Surrogate-model predictions

crystal, functional, remark, result
Pt2Si(101) covered by NbSi2(0001), surrogate r2SCAN+rVV10, -, separation work 3.5 J m-2
R-3m RbYS2(10-14) on Cmc21 Ag5SbS4(010), surrogate r2SCAN+rVV10, -, separation work 0.7 J m-2
AlAs(110) covered by CaCN2(11-20), surrogate r2SCAN+rVV10, -, separation work 1.2 J m-2
PbS(111) covered by CaAgAs(10-10), surrogate r2SCAN+rVV10, -, separation work 1.6 J m-2
I4/mcm Ta2Ni(110) on I4/mcm Ta5Si3(110), surrogate r2SCAN+rVV10, -, separation work 5.1 J m-2
Re(0001) on SrO-ended SrTiO3(001) (cubic perovskite structure), surrogate r2SCAN+rVV10, this method failed a lab check: a work of adhesion's change between two substrates, ideal work of separation (W_sep) 0.8 J m-2
P4/mmm FePd(001) on Pnnm CrB4(101), surrogate r2SCAN+rVV10, -, separation work 4.5 J m-2
Re(10-10) covered by Pt2Ge3(100), surrogate r2SCAN+rVV10, -, separation work 3.5 J m-2